ML-r2SCAN gives Sc2O2Se (Pnnm) a m* (hole polaron) of 1.0 m_e.
ML-r2SCAN gives MgCaO2 (Pmc21) a m* (hole polaron) of 8 m_e.
ML-r2SCAN gives ordered Zn0.5Cd0.5Se (Cm) a m* (hole polaron) of 0.6 m_e.
ML-r2SCAN gives BiLa2SbO8 (Cmmm) a m* (hole polaron) of 5 m_e.
ML-r2SCAN predicts that LaMg2TaN4 (Pmn21) has a m* (hole polaron) of 3.5 m_e.
ML-r2SCAN predicts that Sr5Cu2O8 (I4/mmm) has a m* (hole polaron) of 4 m_e.
ML-r2SCAN predicts that Cu2BeGeTe2S2 (C2) has a m* (hole polaron) of 0.4 m_e.
ML-r2SCAN predicts that La3AgSnSe7 (P63) has a m* (hole polaron) of 1.1 m_e.
ML-r2SCAN predicts that lead metastannate (Imma) has a m* (hole polaron) of 2.9 m_e.
ML-r²SCAN+rVV10 and r²SCAN predicts that MgY4Te7 (P-3m1) has a m* (hole polaron) of 0.6 m_e.
ML-r²SCAN+rVV10 and r²SCAN gives BaCaMgAs2 (Cmc21) a m* (hole polaron) of 0.5 m_e.
ML-r²SCAN+rVV10 and r²SCAN gives Rb3Sr3ScIn2Sb6 (Cm) a m* (hole polaron) of 0.5 m_e.
ML-r²SCAN+rVV10 and r²SCAN gives ordered NaSe0.75S0.25 (P21) a m* (hole polaron) of 3.3 m_e.
ML-r2SCAN gives Si2PtO6 (Pnnm) a m* (hole polaron) of 5 m_e.
ML-r2SCAN gives YAgHfSe4 (Imma) a m* (hole polaron) of 0.5 m_e.
ML-r²SCAN+rVV10 and r²SCAN gives ZrCd6Te3Se5 (R-3m) a m* (hole polaron) of 0.8 m_e.
ML-r²SCAN+rVV10 and r²SCAN gives calcium indium sulfide (P321) a m* (hole polaron) of 2.7 m_e.
ML-r2SCAN gives BaAl2Se2S2 (Cccm) a m* (hole polaron) of 1.9 m_e.
ML-r2SCAN gives Na8SiCO8 (Fmmm) a m* (hole polaron) of 18 m_e.
ML-r2SCAN gives IrPt5O12 (P3m1) a m* (hole polaron) of 4 m_e.
ML-r2SCAN gives KNbS6 (Cc) a m* (hole polaron) of 6 m_e.
ML-r2SCAN gives MgZnBe2Te4 (I-4) a m* (hole polaron) of 0.5 m_e.
ML-r²SCAN+rVV10 and r²SCAN gives MgCoS2 (P21/c) a m* (hole polaron) of 2.4 m_e.
ML-r2SCAN predicts that Y16Hf8S35O5 (Pnma) has a m* (hole polaron) of 1.5 m_e.
ML-r²SCAN+rVV10 and r²SCAN gives Cs3BAs2 (C2/c) a m* (hole polaron) of 3.3 m_e.
ML-r²SCAN+rVV10 and r²SCAN predicts that AgBGeTe4 (I-4) has a m* (hole polaron) of 0.33 m_e.
ML-r2SCAN predicts that rubidium chlorate (R3m) has a m* (hole polaron) of 9 m_e.
ML-r2SCAN gives Ca3C3Te (Pccn) a m* (hole polaron) of 1.1 m_e.
ML-r2SCAN gives SrTaSbO6 (P-31c) a m* (hole polaron) of 11 m_e.
ML-r²SCAN+rVV10 and r²SCAN predicts that ordered Sc2Se1.5S1.5 (Pmc21) has a m* (hole polaron) of 0.6 m_e.
ML-r²SCAN+rVV10 and r²SCAN gives Ba2SiSe2S2 (P21/m) a m* (hole polaron) of 2.3 m_e.
ML-r2SCAN predicts that NiMn2WO6 (R3) has a m* (hole polaron) of 7 m_e.